# Output of a DFT surrogate (not calculations)

formula	symmetry	case	theory	remark	result
Tb$_2$Pd$_2$Pb	P4/mbm	paired Pb-on-Pd and Pd-on-Pb antisites, charge: 0	ML-r2SCAN meta-GGA	-	energy to exchange two nearby atoms 1.36 eV
film of Ti$_3$Cd on HfO$_2$	-	-	ML-r2SCAN meta-GGA	a learned potential made the glass; this method failed a lab check	effective work function 3.55 eV
P2S3	Pnma	S and P on each other's sites, charge: 0	ML-r2SCAN+rVV10	-	energy to exchange two nearby atoms 1.70 eV
Ba$_{0.5}$Ca$_{0.5}$Hf$_{0.25}$Sn$_{0.75}$O$_3$/LaAlO$_3$ heterojunction on a (001) SrTiO$_3$ substrate	-	-	an ML model of a dielectric-dependent hybrid with spin–orbit coupling	this method failed a lab check	electron barrier from the first layer into the second 0.64 eV
I4/mmm Hf3Te2(001) on Fm-3m K2Te(111)	-	-	ML-r2SCAN+rVV10 with HSE06 band edges	this method failed a lab check	electron barrier 2.20 eV
amorphous Ge48Te45Se7	-	-	ML-r2SCAN+D3	a learned potential made the glass	predicted gap without tail states 1.01 eV
SrHfO3/KNbO3 on GdScO3(001)	-	-	an ML model of a dielectric-dependent hybrid with spin–orbit coupling	this method failed a lab check	electron barrier from the first layer into the second -3.05 eV
film of crystalline Ti$_3$Ru on ZrO$_2$	-	-	ML-r2SCAN meta-GGA	a learned potential made the glass; this method failed a lab check	effective work function 3.62 eV
Y$_2$O$_2$(SeO$_3$)	Pc	-	ML-r2SCAN meta-GGA	-	electron effective mass 2.51 electron masses
GaAs/In$_{0.125}$Al$_{0.6875}$Ga$_{0.1875}$As$_{0.875}$P$_{0.125}$ heterojunction on a (110) GaAs substrate	-	-	ML-HSE06 with spin–orbit coupling	this method failed a lab check	electron barrier from the first layer into the second 0.18 eV
amorphous Nb0.8P0.2O2.5 on GaN	-	-	ML-r2SCAN with hybrid band edges	a learned potential made the glass; this method failed a lab check	electron barrier 0.96 eV
SrCu$_2$GeSe$_4$	P3$_1$21	neutral vacancy on the Se sublattice, under selenium-rich conditions	ML-r2SCAN meta-GGA	-	formation energy 1.92 eV
non-crystalline Sn$_{13}$Te$_{87}$	-	-	ML-r2SCAN+rVV10	a learned potential made the glass	Young's modulus 21.4 GPa
Sn$_2$MoO$_4$	P4$_2$/m	-	ML-r2SCAN+rVV10	-	shear modulus 20.9 GPa
Tl$_2$CaBr$_4$	Pbam	-	ML-r2SCAN+rVV10	-	hole mass 1.08 m_e
PbTiO$_3$/YScO$_3$ heterojunction on a (001) GdScO$_3$ substrate	-	-	an ML model of a dielectric-dependent hybrid with spin–orbit coupling	this method failed a lab check	hole barrier from the first layer into the second 1.10 eV
ML MoTe$_2$ on a ZrSiS electrode	-	-	ML-r2SCAN+rVV10 with HSE06 band edges	this method failed a lab check	electron barrier 1.06 eV
Tb$_4$N$_2$Te$_3$	C2/m	(001)-oriented surface, from the bulk band edges	ML-r2SCAN meta-GGA	4f levels left out	ionization energy 5.25 eV
Ge3Si13	P1	S on Ge's site	ML-HSE06 hybrid DFT	further charges may be stable	transition level above valence band (+1/0) 0.73 eV
ML SnS$_2$ on a TaS$_2$ electrode	-	-	ML-r2SCAN+rVV10	-	unrelaxed work of separation 0.24 J/m²
cubic RuAl(111)/orthorhombic SrGa$_2$Te$_4$(110), coincidence cell 2	-	-	ML-r2SCAN+rVV10	this method failed a lab check	work of separation 2.42 J/m²
LaPt13	Fm-3c	-	ML-r2SCAN meta-GGA	-	bulk modulus 227 GPa
C$_{18}$H$_8$F$_6$N$_2$	P2$_1$/c	(100)-oriented surface	ML-r2SCAN meta-GGA	-	ionization energy 5.81 eV
MgS0.3125Te0.6875/In0.6875Al0.125Ga0.1875As0.6875Sb0.3125 on InAs(001)	-	-	ML-HSE06 with spin–orbit coupling	this method failed a lab check	electron barrier from the first layer into the second -1.25 eV